1. CsLi₂YI₆ [R3]: ML-r2SCAN+SOC valence spin splitting 1.9 meV
2. In₂As₂O₆ [Pc]: ML-r2SCAN+SOC valence spin splitting 0.4 meV
3. Rb₇Na₅O₆ [Amm2]: ML-r2SCAN+SOC valence spin splitting 0.0 meV
4. Cd₂PbAs₄ [P2₁/c]: ML-r2SCAN+SOC valence spin splitting 0.0 meV